{"formula": "AgAlSe2", "sg": "P-4m2", "case": "Al vacancy", "xc": "ML-DD-RSH-CAM", "remark": "further charges may be stable", "(0/-) level relative to the valence band maximum [eV]": 0.75}
{"formula": "cubic Xe(100) on top of cubic TiC(100)", "xc": "ML-r²SCAN+rVV10", "remark": "this method failed a lab check", "work of separation [J m-2]": 0.21}